ML-r2SCAN predicts that the (111) face of Be2C (Fm-3m) (from the bulk band edges) has an ionization potential (IP) of 3.46 eV.
ML-HSE06 gives the (100) face of BiMgBaF (P4/nmm) (from the bulk band edges) an ionization potential (IP) of 3.73 eV.
ML-r2SCAN+rVV10 predicts that the (001) face of Bi3ScBa3 (P2_1/c) (from the bulk band edges) has an ionization potential (IP) of 3.18 eV.
ML-r2SCAN+rVV10 gives the (010) face of SnFeNi2S4 (Pmn2_1) (from the bulk band edges) an ionization potential (IP) of 5.21 eV.
ML-HSE06 predicts that the (22-1) face of Si14H8AgN5 (C2/c) (from the bulk band edges) has an ionization potential (IP) of 5.41 eV.
ML-r2SCAN predicts that the (011) surface of KBF4 (Pnma) (from the bulk band edges) has an ionization potential (IP) of 9.11 eV.
ML-HSE06 predicts that the (100) surface of Zn2WO5 (Cmcm) (from the bulk band edges) has an ionization potential (IP) of 7.54 eV.
ML-HSE06 predicts that the (10-3) face of CuBaCl3 (P2_1/c) (from the bulk band edges) has an ionization potential (IP) of 6.07 eV.
ML-r2SCAN gives the (01-12) surface of Ba3In4O9 (R32) (from the bulk band edges) an ionization potential (IP) of 4.44 eV.
ML-r2SCAN predicts that the (0001) face of IrRb2F6 (P-3m1) (from the bulk band edges) has an ionization potential (IP) of 5.30 eV.
ML-HSE06 gives the (010) face of Bi2ZnS2O14Te2 (P-1) (from the bulk band edges) an ionization potential (IP) of 8.09 eV.
ML-HSE06 gives the (0001) face of AlGa3Se4 (P3m1) (from the bulk band edges) an ionization potential (IP) of 5.55 eV.
ML-HSE06 gives the (100) face of Al2Ca3P4 (C2/c) (from the bulk band edges) an ionization potential (IP) of 3.64 eV.
ML-HSE06 gives the (12-32) face of CaCN2 (R-3c) (from the bulk band edges) an ionization potential (IP) of 5.67 eV.
ML-r2SCAN predicts that the (100) surface of Ca4Cu2Cl3F9 (P21) (from the bulk band edges) has an ionization potential (IP) of 6.93 eV.
ML-r2SCAN gives the (201) face of Hf6Ce2SN8O3 (P-42_1c) (from the bulk band edges) an ionization potential (IP) of 4.71 eV.
ML-HSE06 predicts that the (001) face of Sn2Zn2As3P (C2) (from the bulk band edges) has an ionization potential (IP) of 4.85 eV.
ML-r2SCAN predicts that the (0001) surface of Cd2In2S5 (R3m) (from the bulk band edges) has an ionization potential (IP) of 5.56 eV.
ML-HSE06 predicts that the (001) surface of Na16Hg3Te8 (P4/mmm) (from the bulk band edges) has an ionization potential (IP) of 4.11 eV.
ML-r2SCAN gives the (100) face of Tl2Li2Na2O5 (Cmcm) (from the bulk band edges) an ionization potential (IP) of 5.10 eV.
ML-r2SCAN predicts that the (021) surface of YCu3O3 (Pccn) (from the bulk band edges) has an ionization potential (IP) of 4.65 eV.
ML-r2SCAN+U predicts that the (100) face of TlCs2SbF6 (C2/m) (from the bulk band edges) has an ionization potential (IP) of 4.84 eV.
ML-r2SCAN+U gives the (001) face of CoSrLiF6 (P2_1/c) (from the bulk band edges) an ionization potential (IP) of 8.17 eV.
ML-r2SCAN+U gives the (0001) face of ZnKF3 (R-3m) (from the bulk band edges) an ionization potential (IP) of 6.76 eV.
ML-HSE06 gives the (101) surface of Cs2KRh(CN)6 (P21/c) (from the bulk band edges) an ionization potential (IP) of 8.44 eV.
ML-HSE06 gives the (011) face of C5H6O6Pt (P2_1/c) (from the bulk band edges) an ionization potential (IP) of 6.87 eV.
ML-HSE06 predicts that the (110) face of CuNd2RbS4 (Pbcn) (from the bulk band edges) (remark: 4f levels left out) has an ionization potential (IP) of 5.04 eV.
ML-r2SCAN gives the (100) face of tetragonal KBH4 (from the bulk band edges) an ionization potential (IP) of 7.21 eV.
ML-r2SCAN predicts that the (01-1) face of Sn2CuRb4O7 (P-1) (from the bulk band edges) has an ionization potential (IP) of 3.57 eV.
ML-HSE06 predicts that the (116) face of ScPO4 (I4/mmm) (from the bulk band edges) has an ionization potential (IP) of 8.95 eV.
ML-HSE06 gives the (101) face of Mo6Ga6CaLi4SrSe16 (P-1) (from the bulk band edges) an ionization potential (IP) of 4.61 eV.
ML-r2SCAN gives the (1-10) face of Mn5SbP6O24 (P1) (from the bulk band edges) an ionization potential (IP) of 6.76 eV.